ML estimates for real and hypothetical materials:

When Ta2PdRh (Ama2) is calculated with ML-r2SCAN, the plasma frequency is 3.75 eV.
When Nb5Pd4N4 (I4/m) is calculated with ML-r2SCAN, the plasma frequency is 3.01 eV.
We ran ML-r2SCAN on Mg6Rh (Cmcm) and found that its plasma frequency is 4.76 eV.
We ran ML-r2SCAN on BaSiC (F-43m) and found that its plasma frequency is 2.11 eV.
When Hf3NbSiNi4 (Cm) is calculated with ML-r2SCAN, the plasma frequency is 2.54 eV.
When FeRh4Pt (P4/mmm) is calculated with ML-r2SCAN, the plasma frequency is 5.45 eV.
We ran ML-r2SCAN on Ga2Co8NiMo2Pt9 (Pm) and found that its plasma frequency is 3.03 eV.
We ran ML-r2SCAN on Sc6Si5 (Ibam) and found that its plasma frequency is 1.69 eV.
When Ca2Zn4GaSn (P-3m1) is calculated with ML-r2SCAN, the plasma frequency is 4.31 eV.
We ran ML-r2SCAN on Sc4SiCBi (Cmcm) and found that its plasma frequency is 2.26 eV.
When NdPdZn (P-62m) is calculated with ML-r2SCAN, the plasma frequency is 3.61 eV.
We ran ML-r2SCAN on Ni4Ge3P9 (R-3) and found that its plasma frequency is 2.12 eV.
When Sr2Eu2In2N (I41/amd) is calculated with ML-r2SCAN+rVV10, the plasma frequency is 1.79 eV.
When Ho2Ga (Pnma) is calculated with ML-r2SCAN, from the Fermi surface, the mean plasma frequency is 2.29 eV.
We ran ML-r2SCAN on Au8Sn2Bi (P1) and found that its plasma energy in r2SCAN is 4.57 eV.
When Ba6Ag2AuO (P21/c) is calculated with ML-r2SCAN, the plasma frequency is 1.51 eV.
We ran ML-r2SCAN on Y3Pt7Ge2 (Cmmm) and found that its plasma frequency is 3.51 eV.
We ran ML-r2SCAN on Pd3Zn (I4/mmm) and found that its plasma frequency is 3.87 eV.
We ran ML-r2SCAN on Zr2MnPt (P4/mmm) and found that its plasma frequency is 4.66 eV.
When Ni4Se3S (Cmmm) is calculated with ML-r2SCAN, the plasma energy in r2SCAN is 3.22 eV.
We ran ML-r2SCAN on Sr2CaPd3As4 (P-4m2) and found that its plasma frequency is 3.17 eV.
When La2Pt4GaNi3 (P-4m2) is calculated with ML-r2SCAN, the plasma frequency is 3.05 eV.
We ran ML-r2SCAN on BaGaGeIrPt (P21/m) and found that its plasma frequency is 3.71 eV.
We ran ML-r2SCAN+rVV10 on Ba4CrTe (C2/m) and found that its plasma frequency is 1.26 eV.
We ran ML-r2SCAN on La2Mg2Sc4FeNi6 (Amm2) and found that its plasma frequency is 2.21 eV.
When Ba2ZnAsTe5 (Cmc21) is calculated with ML-r2SCAN+rVV10, the plasma frequency is 1.95 eV.
We ran ML-r2SCAN on Ag5Zn4Si2 (C2/m) and found that its plasma frequency is 5.26 eV.
We ran ML-r2SCAN+rVV10, from the Fermi surface on Rb3Ba12Zr4Pa2Al9 (Cmm2) and found that its mean plasma frequency is 1.18 eV.
When Ti4AlCO2 (P63/mmc) is calculated with ML-r2SCAN, the plasma frequency is 2.80 eV.
When Ni7SnGe2 (I4/mmm) is calculated with ML-r2SCAN, the plasma frequency is 4.09 eV.
We ran ML-r2SCAN on LaZr2Mn4NiPt (Fdd2) and found that its plasma frequency is 1.67 eV.
When CaPt2Cu3 (P6/mmm) is calculated with ML-r2SCAN, the plasma frequency is 5.25 eV.